Estimates only: a machine-learned model predicted what each named method would give, and no value below is a calculation or measurement. Some random noise has been added.

Method: ML-predicted r²SCAN; property: interfacial work of separation (both surfaces relaxed, impurity retained by the one that binds it more strongly); structure: Ga(010) on CoSi(001) with 4.2e14 F atoms per square centimetre between them (remark: not checked against measurements); value: 1.5 J m-2.
We report the ML-predicted r²SCAN work of separation for ε-TaN-structured TaN(10-11) covered first with 0.59 ML of S and then with Os(0001) (remark: not checked against measurements) as about 1.2 J m-2.
The separation energy per unit area (after relaxation, impurity kept on the side that minimizes the energy) that ML-predicted r²SCAN assigns to an overlayer of CoAl(110) on B-terminated ScB₂(0001) with O at a coverage of 0.19 ML at the buried interface (remark: not checked against measurements) is about 2.71 J m-2.
Checked the ML-predicted r²SCAN relaxed film-substrate work of separation for Rh(111) on LiF(001) with S at a dose of 6.9e14 cm^-2 trapped beneath the film (remark: not checked against measurements) and got 0.24 J m-2.
Going by ML-predicted r2SCAN+rVV10, the impurity-modified work of separation for a layer of Al(001) on a substrate of Mo₂C(110) with 2.5e14 Si atoms per square centimetre sandwiched between them (remark: this method has passed no lab check, and failed one on pairs that react) should be about 3.1 J m-2.
ML-predicted r²SCAN puts the relaxed work of separation (impurity left on the energetically preferred surface) for Sn(100) on rock salt-structured TaN(110) with 4.9 atoms/nm² of N between them (remark: not checked against measurements) at 0.1 J m-2.
Question: For a film of Os(0001) on rutile-structured TiO₂(100) with S at a dose of 1.2e15 cm^-2 at the interface (remark: this method failed a lab check: a work of adhesion's change between two substrates), what is the relaxed work of separation (impurity left on the energetically preferred surface) in ML-predicted r2SCAN+rVV10? Answer: 0.7 J m-2.
Entry for the Tl(0001)/rock salt-structured TaN(110) interface after the addition of 8.6 Cr atoms per square nanometre (remark: not checked against measurements): ML-predicted r²SCAN relaxed interfacial work of separation = 1.4 J m-2.
The ML-predicted r2SCAN+rVV10 work of separation (relaxed separated slabs minus the joined interface, per unit area, with the impurity on its preferred side) for the Cu(111)-on-NiGe(210) interface carrying 2.0e14 C atoms per square centimetre (remark: this method has passed no lab check, and failed one on pairs that react) is 2.42 J m-2.
The work of separation after relaxation obtained with ML-predicted r²SCAN for an interface holding S at a coverage of 0.86 ML between In(101) and Al-terminated AlB₂(0001) (remark: not checked against measurements) is 0.2 J m-2.
For the Au(111)/CeO₂(110) stack with 0.55 ML of H between the layers (remark: not checked against measurements), the interfacial work of separation (both surfaces relaxed, impurity retained by the one that binds it more strongly) expected from ML-predicted r²SCAN is about 0.56 J m-2.
If ML-predicted r2SCAN+rVV10 is used for the Ta(110)/Sc₂O₃(110) interface with Cl at an areal density of 2.9 nm^-2 (remark: this method failed a lab check: a work of adhesion's change between two substrates), the resulting relaxed separation work (lower of the values for leaving the impurity on the film or on the substrate) is 1.1 J m-2.
At the ML-predicted r2SCAN+rVV10 level, the impurity-modified work of separation for the Ga(010)-on-TiSi(001) interface carrying 1.44 ML of C (remark: this method has passed no lab check, and failed one on pairs that react) is 1.8 J m-2.
